## AgSbO3/NaSbO3 (substrate: NdScO3(001))
an ML model of a dielectric-dependent hybrid + SOC results
remark: this method failed a lab check
conduction band step from AgSbO3 to NaSbO3: 0.61 eV

## Y6Na3Rb3Te2Se16 in C222
ML-r2SCAN meta-GGA results
electron effective mass m*: 0.47 m₀

## GaZnAl5P6O in P-3
ML-r2SCAN meta-GGA results
modulus of rigidity: 48.0 GPa

## Co3Mn3Ti2O16 in Cm
ML-r2SCAN meta-GGA results
ΔEf: -1.90 eV per atom